Throughout this document, values are a machine-learned model's estimates of what the named functional would produce, not calculations or measurements. Some random noise has been added.

Q: What is the estimated hybrid DFT (HSE06) E_bind for neutral defects (energy released on pairing) for a Be_In-Re_In pair in CuAu-I ordered GaInAs₂ (No. 115, an ordered alloy)? A: about 0.12 eV.
Q: What is the estimated hybrid DFT (HSE06) E<sub>b</sub> for neutral defects (isolated defects minus complex) for Hf in an interstitial position adjacent to substitutional Hf on the Sc site (Hf<sub>i</sub>–Hf<sub>Sc</sub>) in cubic scandium oxide? A: about -0.74 eV.
System: W(110) deposited over F at a dose of 9.8e14 cm^-2 on B-terminated CuAl2-type Mo₂B(001) (remark: not checked against measurements); functional: estimated DFT (r2SCAN); relaxed work of separation (cost per unit area of detaching the film, with the impurity on the more favourable face): about 0.3 J/m^2.
In the case of the Ni_i defect located at the SiGe(100)/Yb₃Si₅ (AlB2 type with ordered vacancies) boundary (remark: an idealized interface), the segregation energy from estimated DFT (r2SCAN) is about -1.3 eV.
The estimated DFT (r2SCAN) data give the relaxed separation work for the Sn(100)-on-Al₂O₃(0001) (corundum type) interface carrying 7.7e14 atoms/cm² of C (remark: not checked against measurements) as 0.7 J/m^2.
Going by estimated hybrid DFT (HSE06), the pairing energy (isolated defects minus complex) for neutral pair from neutral constituents for the In–C complex (In<sub>Si</sub>–C<sub>Si</sub>) in diamond cubic Si should be 0.9 eV.
